1. crystalline Ag₃Nb on a-ZrO₂: ML-r²SCAN (remark: a learned potential made the glass) work of separation W_sep without relaxation 1.82 J/m²
2. rock salt plutonium bismuthide: ML-PBEsol resistivity ρ at 300 K 57 μΩ-cm
3. RbLaSiS₄ (Pnma): ML-HSE06 electronic contribution to the dielectric constant 4.20
4. La₆As₂TeS₃ (C2/m): ML-r2SCAN+rVV10 formation enthalpy -2.17 eV per atom
5. Au₂InBi (R-3m), neutral indium vacancy, in the indium-rich limit: ML-r²SCAN energy of formation 0.86 eV
6. ZnTiTa2O8 (P2): ML-r²SCAN electronic contribution to the dielectric constant 5.34
7. Zn3MoGe2 (P4/mmm): ML-r²SCAN K_0 117 GPa
8. largely disordered AlBe on a-Al₂O₃, interfacial oxygen 7 nm⁻²: ML-r²SCAN (remark: a learned potential made the glass; this method failed a lab check) effective work function (EWF) 3.46 eV
9. Mg₄Ti₅ (Cmmm): ML-r2SCAN+rVV10 estimated electronic band gap 0.00 eV
10. TaSi₂/3C-SiC (001) metal-semiconductor junction: ML-r²SCAN interface energy per unit area 2.67 J/m²
11. amorphous Si₀.₅₉Al₀.₂₉P₀.₁₂O₁.₉₁: ML-r2SCAN+rVV10 (remark: a learned potential made the glass) Young's modulus 72 GPa
12. CoPt₆Al (P4/mmm), (101) slab: ML-RPBE DFT-RPBE OH adsorption energy -0.09 eV